Output of a DFT surrogate (not simulated directly)

We ran ML-r2SCAN on Ba3Hf3TeP3 (P-6m2, no. 187) and found that its average linear thermal expansion coefficient at room temperature is 11.1 10⁻⁶/K.
When Ca2MnAu4B4 (Fmmm, no. 69) is calculated with ML-r2SCAN, quasi-harmonic to first order, the r²SCAN orientation-averaged coefficient of linear thermal expansion at room temperature is 12.7 10⁻⁶/K.
We ran ML-r2SCAN, quasi-harmonic to first order on Sc2PtSi3 (Fmmm) and found that its r²SCAN orientation-averaged coefficient of linear thermal expansion at room temperature is 9.6 10⁻⁶/K.
When Zn2SiS4 (Pnma, no. 62) is calculated with ML-r2SCAN, quasi-harmonic to first order, the r²SCAN orientation-averaged coefficient of linear thermal expansion at room temperature is 8.4 10⁻⁶/K.
When V3Ge (P63/mmc) is calculated with ML-r2SCAN, the average linear thermal expansion coefficient at room temperature is 8.9 10⁻⁶/K.
We ran ML-r2SCAN, quasi-harmonic to first order on CaFe2O4-type strontium scandate and found that its r²SCAN orientation-averaged coefficient of linear thermal expansion at room temperature is 9.4 10⁻⁶/K.
When Y3CuIrRh3 (Pmn21) is calculated with ML-r2SCAN, the average linear thermal expansion coefficient at room temperature is 9.9 10⁻⁶/K.
We ran ML-r2SCAN on CsGaP2 (P212121) and found that its average linear thermal expansion coefficient at room temperature is 17.6 10⁻⁶/K.
When nickel germanate (I4/mmm, no. 139) is calculated with ML-r2SCAN, quasi-harmonic to first order, the r²SCAN orientation-averaged coefficient of linear thermal expansion at room temperature is 7.0 10⁻⁶/K.
When Nb5Al2Sb (I4/mcm) is calculated with ML-r2SCAN, quasi-harmonic to first order, the r²SCAN orientation-averaged coefficient of linear thermal expansion at room temperature is 7.0 10⁻⁶/K.
We ran ML-r2SCAN, quasi-harmonic to first order on Hf2CrB6 (P6/mmm, no. 191) and found that its r²SCAN orientation-averaged coefficient of linear thermal expansion at room temperature is 5.8 10⁻⁶/K.
We ran ML-r2SCAN+rVV10 on Sr4HfS12 (Fdd2, no. 43) and found that its average linear thermal expansion coefficient at room temperature is 14.4 10⁻⁶/K.